These calculated values have been blurred a little, so none is exact.

In the case of Pd3B on ZnO(000-1) (remark: this method failed its lab check), the Schottky barrier Φ$_p$ from approximate r2SCAN with HSE06 band edges is about 1.93 eV.
For a system consisting of diffusion of O-site F via O vacancies in zircon-type hafnium silicate (I4$_1$/amd, tetragonal, q=+1), the approximate HSE06 3D migration energy barrier E$_m$ is 3.9 eV.
In the case of the AlAs/GaAs(001) heterojunction, the VBO (AlAs − GaAs) from approximate r2SCAN is -0.5 eV.
Checked the approximate HSE06 association energy (positive means attraction) for neutral defects for the Ta-H pair (Ta$_\text{Zr}$–H$_\text{i}$) in m-zirconia and got about 2.45 eV.
For the gold(111)/1L zirconium diselenide contact, approximate r2SCAN+rVV10 gives the work of adhesion W$_{adh}$ for rigid separation as 0.1 J m⁻².
For reference, the approximate HSE06 impurity segregation energy (interface minus bulk In$_{0.5}$Ga$_{0.5}$As) for Sn_Al, Sn_Ga or Sn_In at the In$_{0.5}$Al$_{0.5}$As/In$_{0.5}$Ga$_{0.5}$As(001) interface (1.44×10¹⁴ atoms/cm²) is 0.00 eV.
With the approximate r2SCAN functional, the activation energy for diffusion for Mn migration by the vacancy mechanism in Pt (Fm-3m, fcc, on Pt's site, paired with a vacancy of Pt) (remark: In r2SCAN the guest polarises the host, so that the supercell has 16 Bohr magnetons at the lowest form, and 8 at the saddle) works out to 1.7 eV.
The approximate HSE06 result for the association energy (positive means attraction) for (F$_\text{O}$–P$_\text{Si}$) (q = -4) from F$_\text{O}$ (q = -1) + P$_\text{Si}$ (q = -3) of the F-P pair (F$_\text{O}$–P$_\text{Si}$) in sinoite (disilicon dinitride oxide) (remark: some electrons of F_O–P_Si(-4) may be the host's own; F_O–P_Si(-4) may not be converged; some electrons of P_Si(-3) may be the host's own) is about 1.0 eV.
Within the approximate r2SCAN approximation, the E$_{seg}$ at the most stable site for ruthenium containing dissolved hydrogen at 850 kelvin takes the value -0.37 eV.
Result for Si on Zr's site next to a vacancy of O in monoclinic ZrO2 (P21/c), approximate HSE06 level, E$_{CBM}$ - E(2+/0): 1.2 eV.
The approximate r2SCAN prediction for the upper bound for the barrier height of long-range 3-D migration of N migration by the interstitial mechanism in HfO2 (Pca21, polar orthorhombic, charge -3) (remark: r2SCAN's barrier changed by -0.35 eV from the smaller supercell to the larger, so it may not be converged in the cell's size) is about 2.0 eV.
Next is Lu on Hf's site next to interstitial Li in monoclinic HfO2 (P21/c), where approximate PBE0 puts the association energy (positive means attraction) for (Lu$_\text{Hf}$–Li$_\text{i}$) (q = 0) from Lu$_\text{Hf}$ (q = -1) + Li$_\text{i}$ (q = +1) at 0.28 eV.
According to approximate HSE06, the metastable E$_{CBM}$ - E(1−/2−) for substitutional Ca on the Zr site in monoclinic zirconia (P2$_1$/c, monoclinic) equals 3.83 eV.
Going by approximate r2SCAN+rVV10, the work of separation per unit area for cubic silver oxide (110) covered by hexagonal yttrium diboride (10$\bar{1}$1) (remark: this method failed a lab check: work of separation) should be about 4.45 J m⁻².
